According to ML-r2SCAN, Y2Cd2Zn15 (R-3m) has an Im ε_inter at ħω = 1.25 eV of 32.2. At the ML-r2SCAN level, LaMg5Zn2 intermetallic (Immm) shows an Im ε_inter at ħω = 1.25 eV of 34.8. According to ML-r2SCAN, Mn5Pd2Au intermetallic (P4/mmm) has an Im ε_inter at ħω = 1.25 eV of 25.9. At the ML-r2SCAN level, Sc2MgIn9 (P4/mmm) shows an Im ε_inter at ħω = 1.25 eV of 52.4. According to ML-r2SCAN, Sc3Cu2 intermetallic (P4/mbm) has an Im ε_inter at ħω = 1.25 eV of 30.3. According to ML-r2SCAN, Ba2LaMg9 intermetallic (R-3m) has an Im ε_inter at ħω = 1.25 eV of 26.0. At the ML-r2SCAN+rVV10 level, YPd2Au intermetallic (P4/mmm) shows an Im ε_inter at ħω = 1.25 eV of 33.1. According to ML-r2SCAN, TiNb4Zn3 (I4/mmm) has an Im ε_inter at ħω = 1.25 eV of 37.4.